ML estimates for possibly hypothetical materials.

| Formula | Space group | Method | Elastic constant C33 [GPa] |
|---|---|---|---|
| La₃AuIn₂ | #123 | ML-DFT-r2SCAN | 70 |
| ZnMg₄O₅ | #71 | ML-r2SCAN+U | 325 |
| Sr₂Cu₄MoPt₈ | #119 | ML-DFT-r2SCAN | 221 |
| Hf₂Nb₂Ni₂PtAu | #164 | ML-DFT-r2SCAN | 283 |
| SrMg₂Ga₃F₁₈ | #139 | ML-DFT-r2SCAN | 118 |
| Sn₆InGa | #123 | ML-DFT-r2SCAN | 68 |
| NbCoGa | #74 | ML-DFT-r2SCAN | 318 |
| Ti₇Cu₃GeOs | #181 | ML-DFT-r2SCAN | 241 |
| Y₂FeC₂ | #12 | ML-DFT-r2SCAN | 188 |
| BaCo₂AuZn | #44 | ML-DFT-r2SCAN | 94 |
| MgScY₂O₄ | #74 | ML-DFT-r2SCAN | 245 |
| CaMg₂TiF₈ | #65 | ML-r2SCAN+U | 158 |
| Pd₂NbC₂ | #15 | ML-DFT-r2SCAN | 317 |
| ScPtAg₂ | #139 | ML-DFT-r2SCAN | 177 |
| Ca₂Ru₂O₇ | #72 | ML-DFT-r2SCAN | 292 |
| MgPd3P | P4mm | ML-DFT-r2SCAN | 207 |
| La₂AgS₄ | #14 | ML-DFT-r2SCAN | 97 |
| VRuIr₆ | #71 | ML-DFT-r2SCAN | 601 |
| Ba₂SrMg | #99 | ML-DFT-r2SCAN | 18 |
| Sc₂NiSi₂ | #12 | ML-DFT-r2SCAN | 237 |
| YbOsB₂ | #142 | ML-DFT-r2SCAN | 362 |
| Ag₂ZrB₂O₆ | #12 | ML-DFT-r2SCAN | 131 |
| Ta2FeSe2Ba4 | R3m | ML-r2SCAN+rVV10 | 51 |
| Y₈Zn₆Cu₂PdRh₃ | #71 | ML-DFT-r2SCAN | 125 |
| Mg4Al4V6Zn5 | P4/mmm | ML-DFT-r2SCAN | 130 |
| LaYAl₈Pt₅ | #143 | ML-DFT-r2SCAN | 203 |
| La₂Pr₂YZn₈Pt₆Au | #174 | ML-DFT-r2SCAN | 140 |
| Ni6Zn5Al | C2/m | ML-DFT-r2SCAN | 246 |
| Ba₂W₃Si₄ | #62 | ML-DFT-r2SCAN | 170 |
| Hf₂NiPt₆B | #166 | ML-DFT-r2SCAN | 339 |
| Ca₁₀Ga₃Sb₃ | #189 | ML-DFT-r2SCAN | 62 |
| SrCrO₄ | #63 | ML-DFT-r2SCAN | 96 |